Machine-learning estimates, not calculations

compound & space group & system & functional & remark & result \\
\hline
β-Ga2O3 & - & Se on the O site beside Be in place of one Ga atom & surrogate HSE06 & shallow levels aren't counted & energy of the +3/+1 transition above the valence band top 1.49 eV \\
2H-MoS2 & - & Fe-on-Mo substitution and a single N atom replacing S on neighbouring sites & ML-predicted HSE06 & shallow levels aren't counted & ε(0/-1) referenced to the valence band edge 0.34 eV \\
wurtzite AlN & P63mc & H interstitial beside a Cl atom occupying a N site & ML-estimated HSE06 & shallow levels aren't counted & thermodynamic +1/-1 level above the valence band 5.39 eV \\
monoclinic ZrO2 & - & Al on Zr's site next to S on O's site & ML-HSE06 & shallow levels aren't counted & +5/+3 ionization level above the VBM 1.11 eV \\
Hf0.5Zr0.5O2 in hafnia's polar orthorhombic form, with Hf and Zr in alternate (001) planes & - & F_i interstitial beside phosphorus on the oxygen site & surrogate HSE06 & shallow levels aren't counted & +6/+4 level relative to the VBM 1.47 eV \\
wurtzite GaN & P63mc & S on N's site next to interstitial Cl & ML-estimated HSE06 & shallow levels aren't counted & +1/0 charge-state transition energy above the VBM 1.96 eV \\
cubic Y2O3 & Ia-3 & nearest-neighbor pair of a vacancy on the yttrium site and niobium at an yttrium site & ML-HSE06 & shallow levels aren't counted & thermodynamic -2/-3 level above the valence band 5.05 eV \\
bixbyite In2O3 & Ia-3 & nearest-neighbour pair of Fe at an interstitial site and a single Cl interstitial & ML-estimated HSE06 & shallow levels aren't counted & +3/+2 charge-state transition energy above the VBM 1.55 eV \\
tetragonal SrTiO3 & I4/mcm & substitutional Al on the Ti sublattice paired with Mn on the Ti site & estimated HSE06 & shallow levels aren't counted & +1/0 level relative to the VBM 0.58 eV \\
B4 ZnO & - & first-neighbour pair formed by N occupying one O site and C substituting for Zn & surrogate HSE06 & shallow levels aren't counted & transition level above valence band (+5/+4) 0.24 eV \\
C & Fd-3m & Al on C's site next to interstitial Cr & surrogate HSE06 & shallow levels aren't counted & energy of the +1/0 transition above the valence band top 3.06 eV \\
rutile GeO2 & - & nearest-neighbor pair of Mg on the Ge site and La on the Ge site & ML-estimated HSE06 & shallow levels aren't counted & position of the +1/0 level above the VBM 0.58 eV \\